Estimates, from a fitted model

For each compound: ML-estimated bulk modulus [GPa]; ML-estimated thermal conductivity k [W/(cm K)]
BVO₄ = 34.4 0.11
Sr₃Sc₂WO₉ = 151 0.033
Yb₀.₁Ti₀.₉Ru₈ = 279 0.30
V5Sn = 159 0.053
CoPt4 = 255 0.46
SiSe = 27.1 0.070
Ho₂Zr₂O₇ = 169 0.019
Fe₀.₉Ga₀.₁ = 142 0.22
ZrSnSe = 103 0.15
Zn₀.₇₈Be₀.₂₂Te = 54 0.062
SiMo₆S₈ = 86 0.026
Sn(CrF₆)F = 24.0 0.031
Mg₀.₉₅Fe₀.₀₅O = 166 0.15
BaTi(GeO₃)₃ = 101 0.020
La₂CrNdO₆ = 155 0.023
Fe₄Ta₂Te₉ = 30.5 0.017
Co2O7Sb2 = 183 0.079
Eu₂ScSbO₇ = 170 0.030
Cr₂Si = 170 0.09
TbCoNi = 108 0.10
Ho0.94Sr0.06 = 37.7 0.064
AsFSrZn = 62 0.023
SbO(NbO₄) = 135 0.061
YCd20Fe2 [Fd-3m] = 68 0.16